Estimated by a model fitted to DFT

Task: estimate the estimated r²SCAN+rVV10 result for P-421c Pd4Se(001) on I41/a CaMoO4(001) (remark: this method failed a lab check: work of separation).
Answer: W_sep 1.06 J/m²

Q: What does estimated r²SCAN+rVV10 give for cubic ZrRu (110) deposited on monoclinic HfS3 (001) (remark: this method failed a lab check: work of separation)?
A: The W_sep is 2.1 J/m².

Task: estimate the estimated r²SCAN+rVV10 result for I4/mmm Pt2Si(112) on P63mc BeO(10-10) (remark: this method failed a lab check: work of separation).
Answer: W_sep 0.67 J/m²

Task: estimate the estimated r²SCAN+rVV10 result for orthorhombic OsP2 (101) deposited on tetragonal LaOBr (001).
Answer: W_sep 0.42 J/m²

Q: What does estimated r²SCAN+rVV10 give for P-4m2 CdZnTe2(112) [zincblende (110)] on F-43m ZnS(110)?
A: The W_sep is 0.3 J/m².

Q: What does estimated r²SCAN+rVV10 give for fcc Au (110) deposited on orthorhombic BaAg2 (121)?
A: The W_sep is 2.08 J/m².

Task: estimate the estimated r²SCAN+rVV10 result for hexagonal Ru7B3 (10-10) deposited on β-W (100).
Answer: W_sep 5.72 J/m²

Task: estimate the estimated r²SCAN+rVV10 result for tetragonal BaNb4O6 (001) deposited on rhombohedral Ti8C5 (01-12).
Answer: W_sep 3.49 J/m²

Task: estimate the estimated r²SCAN+rVV10 result for cubic PtAl (111) deposited on hexagonal InN (0001)A (remark: this method failed a lab check: work of separation).
Answer: W_sep 3.6 J/m²

Q: What does estimated r²SCAN+rVV10 give for orthorhombic CaCl2 (010) deposited on tetragonal Zr3GeO8 (001)?
A: The W_sep is 0.58 J/m².

Q: What does estimated r²SCAN+rVV10 give for Fm-3m Co2FeAl(100) on Pnma SrRuO3(010)?
A: The W_sep is 4.36 J/m².

Q: What does estimated r²SCAN+rVV10 give for P21212 Pd7Se4(010) on F-43m InP(110) (remark: this method failed a lab check: work of separation)?
A: The W_sep is 1.49 J/m².

Q: What does estimated r²SCAN+rVV10 give for rock salt-structured NbC (110) with an In (101) overlayer (remark: this method has passed no lab check, and failed one on pairs that react)?
A: The W_sep is 2.32 J/m².

Task: estimate the estimated r²SCAN+rVV10 result for tetragonal NbAs (101) deposited on rhombohedral Ni3Se2 (01-12).
Answer: W_sep 2.38 J/m²

Q: What does estimated r²SCAN+rVV10 give for CrB-type NiB (010) deposited on hexagonal La10Si8O3 (10-10)?
A: The W_sep is 2.21 J/m².

Task: estimate the estimated r²SCAN+rVV10 result for C15 LuIr2 (111) deposited on C15 YPt2 (111).
Answer: W_sep 5.1 J/m²

Q: What does estimated r²SCAN+rVV10 give for P4/mmm CoPt(101) on Im-3m W(110)?
A: The W_sep is 5.06 J/m².

Task: estimate the estimated r²SCAN+rVV10 result for B-terminated aluminium diboride-structured TaB2 (0001) with a Mg (0001) overlayer (remark: this method has passed no lab check, and failed one on pairs that react).
Answer: W_sep 2.72 J/m²

Task: estimate the estimated r²SCAN+rVV10 result for bcc Cs (110) deposited on cubic HfRu (100).
Answer: W_sep 1.05 J/m²

Q: What does estimated r²SCAN+rVV10 give for ζ-Fe2N-structured V2C (110) with an In (101) overlayer (remark: this method has passed no lab check, and failed one on pairs that react)?
A: The W_sep is 2.62 J/m².

Q: What does estimated r²SCAN+rVV10 give for R-3c Fe2O3(0001) on Immm CsS(010)?
A: The W_sep is 1.12 J/m².

Q: What does estimated r²SCAN+rVV10 give for cubic TmMg (100) deposited on bcc Ta (110)?
A: The W_sep is 3.03 J/m².

Q: What does estimated r²SCAN+rVV10 give for MAX-phase Ti2AlN (0001) deposited on orthorhombic HfTe5 (010)?
A: The W_sep is 2.19 J/m².

Task: estimate the estimated r²SCAN+rVV10 result for scheelite-structured CaWO4 (112) with a CuPd (110) overlayer (remark: this method failed a lab check: a work of adhesion's change between two substrates).
Answer: W_sep 0.79 J/m²

Task: estimate the estimated r²SCAN+rVV10 result for trigonal La2O3 (01-11) deposited on rhombohedral NiCl2 (0001).
Answer: W_sep 0.38 J/m²

Q: What does estimated r²SCAN+rVV10 give for BN (0001) (layered boron nitride type) with a Fe (110) overlayer (remark: this method failed its lab check)?
A: The W_sep is 0.8 J/m².

Task: estimate the estimated r²SCAN+rVV10 result for Fd-3m LaRh2(100) on F-43m GaP(100) (remark: this method failed a lab check: work of separation).
Answer: W_sep 3.57 J/m²

Task: estimate the estimated r²SCAN+rVV10 result for orthorhombic Ru5Si3 (110) deposited on rhombohedral LaCuO3 (11-20).
Answer: W_sep 3.12 J/m²

Task: estimate the estimated r²SCAN+rVV10 result for tetragonal SrNb4O6 (001) deposited on cubic AuZn (100).
Answer: W_sep 1.35 J/m²

Q: What does estimated r²SCAN+rVV10 give for bcc Li (111) deposited on trigonal Ni2In3 (0001)?
A: The W_sep is 2.09 J/m².

Q: What does estimated r²SCAN+rVV10 give for orthorhombic CaAg (111) deposited on orthorhombic Sr2SnS4 (010) (remark: this method failed a lab check: work of separation)?
A: The W_sep is 1.04 J/m².

Task: estimate the estimated r²SCAN+rVV10 result for CsCl-type TmTl (110) deposited on hexagonal CdSe (10-10) (remark: this method failed a lab check: work of separation).
Answer: W_sep 1.22 J/m²